Estimated by a model fitted to DFT

formula	theory	remark	work of separation W_sep [J/m^2]
Ibam V6Si5(011) on Fm-3m AcH2(111)	ML-r2SCAN+rVV10	-	1.76
film of Ir (001) on orthorhombic perovskite-type LaScO3 (010)	ML-r2SCAN+rVV10	this method failed a lab check: a work of adhesion's change between two substrates	1.61
PtIn2 (111) on a K2Pt (111) substrate	ML-r2SCAN+rVV10	this method failed a lab check: work of separation	0.85
CoGe2 (111) on a Ta (110) substrate	ML-r2SCAN+rVV10	-	3.87
YMg (100) on a Mo3B2 (100) substrate	ML-r2SCAN+rVV10	-	3.38
Fm-3m Au(111) on Fm-3m ThN(111)	ML-r2SCAN+rVV10	-	3.41
GeSe (100) on a BaCl2 (001) substrate	ML-r2SCAN+rVV10	-	0.31
Dy (0001) on an YB2 (10-11) substrate	ML-r2SCAN+rVV10	-	2.62
ZrCoBi (110) on a DyCl3 (021) substrate	ML-r2SCAN+rVV10	-	0.91
film of Pd (001) on Mg-terminated cubic perovskite-type KMgF3 (001)	ML-r2SCAN+rVV10	this method failed a lab check: a work of adhesion's change between two substrates	0.61
NaI (100) on an YCuS2 (100) substrate	ML-r2SCAN+rVV10	-	0.29
HoRh (111) on a TiO2 (101) [P42/mnm] substrate	ML-r2SCAN+rVV10	this method failed a lab check: work of separation	2.07